* amorphous Ta71Si18Sc11 oxide: ML-r²SCAN+rVV10 (remark: a learned potential made the glass) ΔE_form -3.08 eV/atom
* BiO6PdPt (space group P-31c): ML-DFT-HSE06 predicted energy gap 0.00 eV
* ML α-In2Se3 (octahedral In down)/NiTe2 interface: ML-r²SCAN+rVV10 energy per unit area to separate the interface into unrelaxed slabs 0.32 J m⁻²
* Pt (001)/orthorhombic perovskite-type LaInO3 (010) interface: ML-r²SCAN+rVV10 (remark: this method failed a lab check) work of separation 2.21 J m⁻²
* Ba3Mn2NbO9 (space group C2/m): ML-r²SCAN+U formation energy -2.84 eV/atom
* Imm2 Cu2GeTe3(010) on Pm-3m SrTiO3(100): ML-r²SCAN+rVV10 (remark: this method failed a lab check) work of separation 0.39 J m⁻²
* Ce (111)/rock salt-type LiF (001) interface: ML-r²SCAN+rVV10 with HSE06 band edges φBn 4.41 eV
* AlMo2Si3 (space group P4mm): ML-DFT-r2SCAN compression modulus 201 GPa
* InN5Si3 (space group Cc): ML-DFT-r2SCAN (remark: without LO-TO splitting) highest Γ-point phonon frequency 1133 cm^-1
* BeO in contact with 4H-SiC: ML-r²SCAN with hybrid band edges (remark: a learned potential made the glass; this method failed a lab check) electron tunneling barrier 2.35 eV
* Mg2PRh6Se (space group R-3m), (01-12) face: ML-DFT-r2SCAN specific surface energy 1.38 J m⁻²
* Cs2N4O14U (space group P2_1/c): ML-DFT-HSE06 predicted energy gap 4.46 eV